Machine-learning estimates, not calculations

Formula & Space group & Case & Theory & Remark & Result \\
\hline
tetragonal rutile SnO2 & - & nearest-neighbour pair of Al at a site normally held by Sn and Na at a site normally held by Sn & surrogate HSE06 & shallow levels aren't counted & location of ε(-3/-4) above the valence band edge 2.56 eV \\
β-Ga2O3 & - & +2 state of interstitial He atoms & ML-HSE06 & - & migration barrier 0.96 eV \\
hexagonal La2O3 & - & one Y atom in place of a host La atom immediately neighbouring an extra Mn atom between lattice sites & surrogate HSE06 & - & binding energy with pair and constituents neutral 0.25 eV \\
germanium & - & O on Ge's site next to interstitial F & estimated HSE06 & - & binding energy at E_F = the valence band's top 1.58 eV \\
zinc-blende GaP & F-43m & substitutional Be on the Ga sublattice paired with interstitial Ni & estimated HSE06 & shallow levels aren't counted & ε(+1/0) measured down from the conduction band edge 1.77 eV \\
silicon & - & interstitial Cu next to interstitial Si & surrogate HSE06 & shallow levels aren't counted & +2/+1 level relative to the VBM 0.12 eV \\
ceria (CeO2) & Fm-3m & Cd at a site normally held by Ce as a nearest neighbour of a single As atom replacing O & ML-predicted HSE06 & - & complex binding energy for total charge -1 1.55 eV \\
InGaZnO4 & P2/m & sulfur in place of one oxygen atom beside substitutional phosphorus on the oxygen sublattice, an ordered alloy & ML-predicted HSE06 & - & energy lowering upon pairing, P_O(+1) + S_O(0) → P_O–S_O(+1) 0.77 eV \\
zinc-blende SiGe & - & one Be atom in place of a host Ge atom as a nearest neighbour of the Ga-on-Si substitution, an ordered alloy & surrogate HSE06 & - & binding energy when E_F lies at the valence band's top -0.2 eV \\
wurtzite GaN & - & 1NN complex of a single Fe interstitial with the Ni-on-Ga substitution & ML-HSE06 & - & fixed-charge binding energy (q = +2) 1.26 eV \\
β-Si3N4 & - & complex of C on the Si site and Ca in place of one Si atom & estimated HSE06 & - & complex binding energy, C_Si(0) + Ca_Si(0) → C_Si–Ca_Si(0) 1.8 eV \\
zinc-blende CdTe & - & B substituting for Cd beside substitutional As on the Cd sublattice & surrogate HSE06 & shallow levels aren't counted & energy of the +2/0 transition above the valence band top 0.9 eV \\
m-ZrO2 & - & Fe_Zr-F_i pair & estimated HSE06 & shallow levels aren't counted & energy of the +1/0 transition above the valence band top 0.77 eV \\
w-AlN & - & complex of indium substituting for aluminum and a silicon atom occupying an aluminum site & surrogate HSE06 & - & fixed-charge binding energy (q = +1) 0.07 eV \\
monoclinic HfO2 & - & first-neighbour pair formed by one Ni atom in an interstitial position and Sr at a site normally held by Hf & ML-predicted HSE06 & shallow levels aren't counted & +1/0 level below the conduction band minimum 4.23 eV \\
zinc-blende InP & - & V_P-Cr_i complex & ML-HSE06 & - & fixed-charge binding energy (q = 0) 1.56 eV \\